Machine-learning estimates, not calculations

compound  theory  remark  work of interfacial separation [J m-2]
Ta(110)/TiO₂(112) (I4₁/amd)  ML-estimated r2SCAN+rVV10  this method failed a lab check: work of separation  2.61